Surrogate-model predictions for possibly hypothetical materials (not calculations).

We ran ML-r²SCAN on sodium tetrahydroxoborate in P212121 and found that its estimated bandgap is 5.91 eV. When Y2Ni2Te(10-10) in P-6m2 is calculated with an ML model of the study of adsorption in HSE06 (starting from r²SCAN's structures), the HSE06 ΔE_ads(H) is -0.93 eV.